A fitted model's guesses (not simulated directly):

ML-DFT (r2SCAN) run on VNaTeO6 (P-31c) finished: estimated gap slope with log volume = -0.1 eV
ML-DFT (r2SCAN) run on Mo2ScAgO8 (P-3m1) finished: estimated gap slope with log volume = 4.2 eV
ML-DFT (r2SCAN) run on C15H10Cl2O2 (P-1) finished: estimated gap slope with log volume = 1.2 eV
ML-DFT (r2SCAN) run on strontium selenate (Cmc21) finished: estimated gap slope with log volume = -1.6 eV
ML-r²SCAN+rVV10 run on Li2In2GeSe6 (Cc) finished: estimated gap slope with log volume = 0.9 eV
ML-DFT (r2SCAN) run on W2Ag3Li3O6F6 (R-3) finished: estimated gap slope with log volume = 1.4 eV
ML-r²SCAN+rVV10 run on C9H6SrN3O7 (P-1) finished: estimated gap slope with log volume = 1.0 eV
ML-DFT (r2SCAN) run on KBe4B3O9 (P21/c) finished: estimated gap slope with log volume = -6.9 eV
ML-r²SCAN+U run on Fe2SrF8 (C2) finished: estimated gap slope with log volume = 0.6 eV
ML-DFT (r2SCAN) run on AlCrS3 (Pnma) finished: estimated gap slope with log volume = -0.1 eV
ML-DFT (r2SCAN) run on K2TiI6O18 (R-3) finished: estimated gap slope with log volume = 1.1 eV
ML-DFT (r2SCAN) run on TmYF6 (Immm) (remark: 4f levels left out) finished: estimated gap slope with log volume = -4.2 eV
ML-DFT (r2SCAN) run on NbCu2LaCa2O8 (C2/m) finished: estimated gap slope with log volume = 0.3 eV
ML-DFT (r2SCAN) run on Na6Si2O7 (P42/mnm) finished: estimated gap slope with log volume = -4.1 eV
ML-r²SCAN+rVV10 run on Au3PdRb4BrO3 (P23) finished: estimated gap slope with log volume = -0.7 eV
ML-DFT (r2SCAN) run on Bi2RaO6 (P-31m) finished: estimated gap slope with log volume = -2.4 eV
ML-DFT (r2SCAN) run on VKCsFrO4 (Cmm2) finished: estimated gap slope with log volume = -1.4 eV
ML-DFT (r2SCAN) run on K2PdN2O4F2 (Cmce) finished: estimated gap slope with log volume = 2.2 eV
ML-DFT (r2SCAN) run on Ga2MgGeO6 (P-1) finished: estimated gap slope with log volume = -4.5 eV
ML-r²SCAN+U run on ZnGa4BaO7 (P21) finished: estimated gap slope with log volume = -1.9 eV
ML-r²SCAN+rVV10 run on RbLaGeS4 (P21/c) finished: estimated gap slope with log volume = 1.7 eV
ML-DFT (r2SCAN) run on NiCuO2 (Cmme) finished: estimated gap slope with log volume = 0.9 eV
ML-DFT (r2SCAN) run on Be7Ge7BSb15 (P3m1) finished: estimated gap slope with log volume = -0.1 eV
ML-DFT (r2SCAN) run on CoNa2H4 (I4/mmm) finished: estimated gap slope with log volume = 0.4 eV
ML-r²SCAN+U run on CoCa2F6 (Cmce) finished: estimated gap slope with log volume = 0.3 eV
ML-DFT (r2SCAN) run on RaAs2WO9 (Pnma) finished: estimated gap slope with log volume = -0.6 eV
ML-DFT (r2SCAN) run on Mg7Ba6H26 (Immm) finished: estimated gap slope with log volume = -0.5 eV
ML-DFT (r2SCAN) run on beryllium silicon nitride (I-42d) finished: estimated gap slope with log volume = 0.9 eV
ML-r²SCAN+rVV10 run on C14H12SrN4O4 (P21/c) finished: estimated gap slope with log volume = 1.4 eV
ML-r²SCAN+U run on CrBaLiF6 (P-31c) finished: estimated gap slope with log volume = -0.8 eV